Machine-learning estimates, not calculations

Calculations on a pair made of an interstitial F atom and an interstitial K atom in alpha-Al2O3 (R-3c) with estimated hybrid DFT (HSE06) yield a binding energy of the complex (neutral defects, positive means attraction) of 7.05 eV.
Calculations on a pair made of Ga incorporated on the Hf sublattice and In incorporated on the Zr sublattice in HfZrO4 (Pc) (an ordered alloy) with surrogate hybrid DFT (HSE06) yield a binding energy of the complex (Ga_Hf^+ + In_Zr^0 -> (Ga_Hf-In_Zr)^+, positive means attraction) of 0.82 eV.
Calculations on a pair made of Ta incorporated on the Ge sublattice and an interstitial Na atom in quartz-type GeO2 with ML-estimated hybrid DFT (HSE06) yield a binding energy of the complex (neutral defects, positive means attraction) of 2.12 eV.
Calculations on a pair made of a substitutional In dopant and a substitutional O dopant in Si with surrogate hybrid DFT (HSE06) yield a binding energy of the complex (In_Si^- + O_Si^0 -> (In_Si-O_Si)^-, positive means attraction) of 1.39 eV.
With surrogate hybrid DFT (HSE06), we obtain for a pair made of an interstitial Fe atom and an interstitial Na atom in GaP a binding energy of the complex (neutral defects, positive means attraction) of 0.15 eV.
Calculations on P on As's site next to Zn on Ga's site in CuAu-I ordered InGaAs2 (P-4m2) (an ordered alloy) with ML-estimated hybrid DFT (HSE06) yield a binding energy of the complex (EF at the CBM, positive means attraction) of 0.03 eV.
With ML-hybrid DFT (HSE06), we obtain for Se on O's site next to Ta on Hf's site in monoclinic HfO2 (P21/c) a binding energy of the complex (neutral defects, positive means attraction) of 0.4 eV.
With ML-hybrid DFT (HSE06), we obtain for a pair made of I incorporated on the O sublattice and an interstitial F atom in monoclinic ZrO2 (P21/c) a binding energy of the complex (I_O^- + F_i^- -> (I_O-F_i)^2-, positive means attraction) of 0.62 eV.
With estimated hybrid DFT (HSE06), we obtain for Ag on Sn's site next to Cl on O's site in rutile SnO2 (P42/mnm) a binding energy of the complex (Ag_Sn^- + Cl_O^+ -> (Ag_Sn-Cl_O)^0, positive means attraction) of 1.64 eV.
With surrogate hybrid DFT (HSE06), we obtain for a pair made of La incorporated on the B sublattice and the N vacancy in h-BN a binding energy of the complex (La_B^0 + V_N^+ -> (La_B-V_N)^+, positive means attraction) of 3.95 eV.
Calculations on a pair made of Si incorporated on the Se sublattice and the Se vacancy in 2H-WSe2 (P63/mmc) with ML-hybrid DFT (HSE06) yield a binding energy of the complex (neutral defects, positive means attraction) of 0.55 eV.
Calculations on a pair made of Ti incorporated on the Ga sublattice and an interstitial Be atom in GaN with ML-estimated hybrid DFT (HSE06) yield a binding energy of the complex (neutral defects, positive means attraction) of 0.68 eV.
Calculations on a pair made of Na incorporated on the Si sublattice and P incorporated on the Si sublattice in alpha-quartz SiO2 (P3221) with ML-hybrid DFT (HSE06) yield a binding energy of the complex (neutral defects, positive means attraction) of 6.48 eV.
Calculations on a pair made of Ca incorporated on the B sublattice and Li incorporated on the B sublattice in c-BAs with surrogate hybrid DFT (HSE06) yield a binding energy of the complex (Ca_B^- + Li_B^2- -> (Ca_B-Li_B)^3-, positive means attraction) of -0.63 eV.
Calculations on a pair made of a substitutional Zn dopant and a lattice vacancy in Ge with estimated hybrid DFT (HSE06) yield a binding energy of the complex (Zn_Ge^2- + V_Ge^0 + h⁺ -> (Zn_Ge-V_Ge)^-, positive means attraction) of 1.28 eV.
With ML-estimated hybrid DFT (HSE06), we obtain for a pair made of Ca incorporated on the Ti sublattice and Y incorporated on the Ti sublattice in anatase (TiO2) a binding energy of the complex (Ca_Ti^0 + Y_Ti^0 -> (Ca_Ti-Y_Ti)^0, positive means attraction) of 0.26 eV.